Surrogate-model predictions

With surrogate r2SCAN+rVV10, we obtain for a film of Pm$\bar{3}$m TiRu(111) on F$\bar{4}$3m CdSe(111)A (remark: this method failed a lab check: work of separation) an interfacial work of separation of 2.24 J/m2.
With surrogate r2SCAN+rVV10, we obtain for a film of F$\bar{4}$3m GaP(110) on P$\bar{3}$m1 BaMg$_{2}$As$_{2}$(0001) an interfacial work of separation of 0.83 J/m2.
With surrogate r2SCAN+rVV10, we obtain for a film of P2$_{1}$/c Ba$_{3}$P$_{14}$(010) on Fm$\bar{3}$m KBr(100) an interfacial work of separation of 0.2 J/m2.
With surrogate r2SCAN+rVV10, we obtain for Mg(0001)/Pt-terminated PtCoO$_{2}$(0001) (remark: this method has passed no lab check, and failed one on pairs that react) an interfacial work of separation of 4.44 J/m2.